ML estimates for real and hypothetical materials:

| Crystal | Symmetry | System | Method | Remark | Ionization energy [eV] |
|---|---|---|---|---|---|
| RuGa2 | #70 | (115) face, from the bulk band edges | ML-r²SCAN | - | 4.33 |
| Pb8Zr7SnO24 | Pm-3m | (210) surface, from the bulk band edges | ML-HSE06 | - | 5.75 |
| NaCaO(OH) | #63 | (010) face, from the bulk band edges | ML-HSE06 | - | 4.80 |
| harmunite (CaFe2O4) | - | (100) face, from the bulk band edges | ML-HSE06 | - | 4.80 |
| Ba3In3N5 | #15 | (100) face, from the bulk band edges | ML-r²SCAN | - | 2.63 |
| BaCuScSe3 | Cmcm | (011) surface, from the bulk band edges | ML-r²SCAN | - | 5.01 |
| Ag2CuPS4 | I-4 | (110) surface, from the bulk band edges | ML-r2SCAN+rVV10 | - | 5.87 |
| Y4NbP3O16 | #58 | (010) face, from the bulk band edges | ML-HSE06 | - | 8.35 |
| Rb2TcCl5F | I4mm | (112) surface, from the bulk band edges | ML-r2SCAN+rVV10 | - | 6.69 |
| SrMg2Al2N4 | #83 | (201) face, from the bulk band edges | ML-r²SCAN | - | 3.65 |
| Fr3BiF7 | Cm | (130) surface, from the bulk band edges | ML-r²SCAN | - | 5.20 |
| Y3BiS6 | Cmc21 | (110) surface, from the bulk band edges | ML-r2SCAN+rVV10 | - | 5.78 |
| CaTiCoCF11 | #11 | (201) face, from the bulk band edges | ML-HSE06 | - | 9.20 |
| K6Co2O5 | #136 | (101) face, from the bulk band edges | ML-r²SCAN | - | 2.20 |
| KCaCdAlS4 | #7 | (010) face, from the bulk band edges | ML-r²SCAN | - | 5.58 |
| Cu2GeO4 | #141 | (114) face, from the bulk band edges | ML-r²SCAN | - | 6.82 |
| ScTaO4 | #30 | (111) face, from the bulk band edges | ML-HSE06 | - | 8.39 |
| Sr2OBr2 | P2 | (110) surface, from the bulk band edges | ML-r²SCAN | - | 5.84 |
| GdTaO4 | #15 | (110) face, from the bulk band edges | ML-HSE06 | - | 6.23 |
| NdYSc2O6 | R3 | (10-14) surface, from the bulk band edges | ML-HSE06 | 4f levels left out | 6.96 |
| BaAc2FeS5 | #140 | (103) face, from the bulk band edges | ML-r²SCAN | - | 4.19 |
| BiSbP2O8 | #44 | (001) face, from the bulk band edges | ML-HSE06 | - | 7.08 |
| Y2TiTe5 | Pnma | (210) surface, from the bulk band edges | ML-r²SCAN | - | 4.84 |
| Rb4Na4SnO6 | #4 | (10-1) face, from the bulk band edges | ML-r²SCAN | - | 2.80 |
| CdTi(PO4)2 | C2/c | (100) surface, from the bulk band edges | ML-r²SCAN | - | 6.89 |
| Li5H4F | R-3m | (11-26) surface, from the bulk band edges | ML-r²SCAN | - | 4.74 |
| SrAlON | #29 | (102) face, from the bulk band edges | ML-HSE06 | - | 4.00 |
| Lu2OSe2 | #62 | (100) face, from the bulk band edges | ML-r2SCAN+rVV10 | - | 5.33 |
| Sr6FeN5 | #193 | (21-32) face, from the bulk band edges | ML-r²SCAN | - | 1.98 |
| Sr2V3O9 | P21 | (10-1) surface, from the bulk band edges | ML-HSE06 | - | 6.88 |
| HgReCl6 | #5 | (010) face, from the bulk band edges | ML-HSE06 | - | 7.70 |
| Mg2MnAl2Si3O12(OH) | #11 | (001) face, from the bulk band edges | ML-r2SCAN+U | - | 6.75 |